{"formula": "cubic perovskite-type KTaO₃(110)–Al₃Sc(111) interface", "xc": "ML-r2SCAN+rVV10 with HSE06 band edges", "electron barrier [eV]": -0.51}
{"formula": "bilayer NaMg5Cl11", "xc": "ML-r2SCAN+rVV10", "remark": "this method failed a lab check", "work of separation [J/m²]": 0.220}
{"formula": "Pm3̄m SrMnO₃(110) on Immm Na₂PtO₂(001)", "xc": "ML-r2SCAN+rVV10", "remark": "this method failed a lab check", "work of separation [J/m²]": 0.96}
{"formula": "glassy Hf₃₁.₁B₈.₈O₃₀.₁N₃₀.₁", "xc": "ML-r2SCAN+rVV10", "remark": "a learned potential made the glass", "Young's modulus [GPa]": 153}
{"formula": "Hg0.5Zn0.5S0.0625Se0.4375Te0.5/Al0.8125Ga0.1875As on GaAs(001)", "xc": "ML-HSE06 + SOC", "remark": "this method failed a lab check", "hole barrier from the first layer into the second [eV]": 0.64}
{"formula": "tetragonal La₂WO₆", "sg": "I4̄2m, #121", "xc": "ML-HSE06", "electronic permittivity": 3.58}
{"formula": "orthorhombic TmAgSe₂", "sg": "P2₁2₁2₁, #19", "case": "substitutional vanadium on the Tm site", "xc": "ML-r2SCAN with HSE06 band edges", "remark": "further charges may be stable; 4f levels left out", "transition level above valence band (0/-1) [eV]": 0.79}
{"formula": "cubic MgHg₃Te₄", "sg": "P4̄3m, #215", "case": "substitutional F on the Te site", "xc": "an ML model of the study of a defect (r2SCAN+rVV10, against HSE06's band edges, with one trapped carrier's self-interaction removed)", "remark": "further charges may be stable", "defect's formation energy in mid-gap, under the growth that favours it [eV]": 1.84}